Surrogate-model predictions

With ML-r2SCAN+rVV10, we obtain for rhombohedral CuRhO2(10-14) deposited on TiO2(110) [P4_2/mnm] a work of separation of 2.36 J/m².
Calculations on cubic ScAs(100) deposited on hexagonal Tc(0001) with ML-r2SCAN+rVV10 yield a work of separation of 2.69 J/m².
Calculations on cubic RbCaF3(100) deposited on hexagonal SrAgP(0001) with ML-r2SCAN+rVV10 yield a work of separation of 0.99 J/m².
Calculations on hexagonal SrPd5(10-10) deposited on trigonal ThCu2P2(0001) with ML-r2SCAN+rVV10 (remark: this method failed a lab check: work of separation) yield a work of separation of 2.48 J/m².
Calculations on B2 HoMg(110) deposited on tetragonal ZrO2(101) with ML-r2SCAN+rVV10 (remark: this method failed a lab check: work of separation) yield a work of separation of 1.74 J/m².
With ML-r2SCAN+rVV10, we obtain for Al2SiO5(101) with a CuZn(110) overlayer (remark: this method failed a lab check: a work of adhesion's change between two substrates) a work of separation of 0.75 J/m².
With ML-r2SCAN+rVV10, we obtain for P-6m2 WC(10-10) on P63mc ZnO(11-20) (remark: this method failed a lab check: work of separation) a work of separation of 1.39 J/m².
With ML-r2SCAN+rVV10, we obtain for tetragonal CdSnP2(100) deposited on cubic BaSnO3(100) a work of separation of 1.01 J/m².
Calculations on WO3(−101) with a Cd(0001) overlayer with ML-r2SCAN+rVV10 (remark: this method failed a lab check: a work of adhesion's change between two substrates) yield a work of separation of 0.57 J/m².
Calculations on cubic La(100) deposited on cubic LaRu2(100) with ML-r2SCAN+rVV10 yield a work of separation of 2.99 J/m².
With ML-r2SCAN+rVV10, we obtain for R-3m B6O(01-12) on I4/mcm Ba3SiO5(001) a work of separation of 1.71 J/m².
Calculations on orthorhombic SrRuO3(100) deposited on cubic BaF2(110) with ML-r2SCAN+rVV10 (remark: this method failed a lab check: work of separation) yield a work of separation of 0.72 J/m².
With ML-r2SCAN+rVV10, we obtain for AuCu3-type TmIn3(110) deposited on cubic Fe4N(110) a work of separation of 2.81 J/m².
Calculations on Fm-3m Ag(111) on Im-3m Na(110) with ML-r2SCAN+rVV10 yield a work of separation of 1.16 J/m².
With ML-r2SCAN+rVV10, we obtain for Pnnm OsAs2(101) on P-4m2 AlInAs2(100) [zincblende (110)] a work of separation of 1.58 J/m².
Calculations on Sc2Si2O7(110) with a Bi(0001) overlayer with ML-r2SCAN+rVV10 (remark: this method failed a lab check: a work of adhesion's change between two substrates) yield a work of separation of 0.27 J/m².
With ML-r2SCAN+rVV10, we obtain for fluorite-type PrH2(111) deposited on scheelite CaWO4(101) (remark: this method failed a lab check: work of separation) a work of separation of 0.74 J/m².
With ML-r2SCAN+rVV10, we obtain for Fe(110) on Si-ended Ti3SiC2(0001) (312 MAX structure) (remark: this method has passed no lab check, and failed one on pairs that react) a work of separation of 4.47 J/m².
Calculations on cubic TaC(100) deposited on NiAs-type RhTe(10-10) with ML-r2SCAN+rVV10 yield a work of separation of 1.03 J/m².
Calculations on P63/mmc Zr(0001) on P63/mmc InGaO3(11-20) with ML-r2SCAN+rVV10 (remark: this method failed a lab check: work of separation) yield a work of separation of 3.89 J/m².
With ML-r2SCAN+rVV10, we obtain for tetragonal ZnP2(001) deposited on cubic Cs2PbCl6(100) a work of separation of 0.33 J/m².
Calculations on bcc W(100) deposited on monoclinic CuAl(10-1) with ML-r2SCAN+rVV10 yield a work of separation of 4.42 J/m².
Calculations on LaB6(111) with an Ir(111) overlayer with ML-r2SCAN+rVV10 (remark: this method has passed no lab check, and failed one on pairs that react) yield a work of separation of 3.33 J/m².
With ML-r2SCAN+rVV10, we obtain for tetragonal NbAs(001) deposited on β-W(100) a work of separation of 5.89 J/m².